Compound	Space group	System	Method	Remark	Result
Mg2MnN2	C2/m	-	ML-r²SCAN	without LO-TO splitting	top zone-centre optical mode 672 1/cm
Mo3In2Zn2Sc4O20	P-1	Zr incorporated on the Sc sublattice (Zr(Sc)), defect formation energy minimized over growth conditions	ML-r²SCAN with HSE06 band edges	further charges may be stable	midgap formation energy -0.67 eV
cubic CaF2 (111)/rhombohedral Sb2Te3 (0001) interface, coincidence cell 2	-	-	ML-r²SCAN+rVV10 with HSE06 band edges	-	VBO (CaF2 relative to Sb2Te3) -4.89 eV
CNGS (Ca3Ga3Si2NbO14)	-	(10-10) surface	ML-r²SCAN	-	ionization energy 6.86 eV